compound & symmetry & method & result \\
\hline
MnCeBr6 & C2/c & ML-r2SCAN+rVV10 shifted to the HSE06 gap & refractive index at long wavelengths 2.12 \\
CaSb(HTeO6)(OH)F & P21/c & ML-r2SCAN meta-GGA & Young's modulus 90 GPa \\